ML-r²SCAN gives TlBa2LaF8 (I-4m2) a hole effective mass mp* of 4 m_0.
an ML model of the study of adsorption in HSE06 (starting from r2SCAN's structures) gives the (011) surface of Sr2Rh3P3 (Immm) an oxygen adsorption energy calculated with the HSE06 hybrid functional of -0.4 eV.
ML-r²SCAN gives SrRh(PO4)2 (I-42m) (remark: without LO-TO splitting) a highest-frequency Γ mode without LO–TO splitting of 1129 cm^-1.
ML-r²SCAN gives the (210) facet of AlBa2RbTe4 (Pnma) a surface energy σ of 0.3 J/m^2.
ML-HSE06 gives Li on Mg's site in CaMgZnP2 (P3m1) (remark: further charges may be stable) a (0/−) charge transition level above the VBM of 0.0 eV.
ML-r2SCAN+rVV10 with HSE06 band edges gives a KZnF3 (110) (Pm-3m)/Ca3BN3 (110) (P4/mmm) stack a VBO (KZnF3 − Ca3BN3) of -5.0 eV.
ML-r²SCAN predicts that RuBiBa2O6 (P63/mmc) has a CBM effective mass of 3 m_0.
ML-HSE06 gives Ba3Se2O9 (P63/mmc) an electronic dielectric constant of 3.3.
ML-HSE06 gives Bi vacancy in Bi5O7(NO3) (P21/c) (remark: further charges may be stable) a (0/−) charge transition level above the VBM of 1.5 eV.
ML-r²SCAN gives ordered SnTe0.5S0.5 (P21/m) an estimated band gap of 0.6 eV.
ML-r²SCAN predicts that double perovskite NbAlSr2O6 (temperature: 300) has an average lattice thermal conductivity κL at 300 K without isotope scattering (Boltzmann transport equation, r2SCAN) of 9 W m⁻¹ K⁻¹.
ML-r2SCAN with HSE06 band edges predicts that magnesium replacing barium in MoBaO4 (I41/a) (remark: further charges may be stable) has a (+/0) charge transition level above the VBM of 1.1 eV.
ML-r²SCAN predicts that Zr3Mg/a-Al2O3 (remark: a learned potential made the glass) has an unrelaxed work of adhesion of 2.4 J/m^2.
ML-HSE06 on a learned potential's paths gives In migration by the vacancy mechanism in In8PAs7 (F-43m) (charge: 3, path: the easiest) a migration energy ΔEm of 1.7 eV.
ML-RPBE predicts that the (114) facet of Lu4GeSe3 (I4/mmm) has a ΔE_ads(CO) at the RPBE level of -0.7 eV.
ML-HSE06 with spin-orbit coupling gives MnSbTe (P213) an estimated band gap of 0.2 eV.
ML-r²SCAN predicts that InZn2Pd9 (P4/mmm) has a free-carrier plasma frequency of 5.0 eV.
ML-r²SCAN gives InAlP2 (110) contacted by C49-TiSi2 an interfacial energy of 0.9 J/m^2.
ML-r2SCAN+rVV10 predicts that Cd (0001)/Si-terminated W5Si3-structured Mo5Si3 (110) (remark: this method failed a lab check) has a reversible work per unit area to separate the interface into two free surfaces of 1.4 J/m^2.
ML-r2SCAN+rVV10 predicts that the (0001) surface of HgZn4Se5 (R3m) has an IP of 5.6 eV.
ML-r2SCAN with HSE06 band edges predicts that ZnSe (001) contacted by YIr (remark: this method failed a lab check) has an Ec − EF at the interface of 0.6 eV.
ML-HSEsol gives Mn16GeBe7SnSi7Te32 (P-42m) an estimated band gap of 0.6 eV.
ML-r²SCAN predicts that the (011) facet of KSiON (P212121) has an IP of 3.1 eV.
ML-HSE06 gives the (10-1) facet of Cs3HSe2O8 (C2/c) (from the bulk band edges) an IP of 7.6 eV.